Values estimated by a neural network (not calculations):

Calculations on palladium(111) bonded to dinickel boride (101) with ML-r²SCAN+rVV10 yield a vertical distance across the interface of 1.8 Å.

Calculations on monoclinic P2 Se6 Sr1 (space group No. 15) with ML-r2SCAN yield a stiffness matrix element C66 of 9 GPa.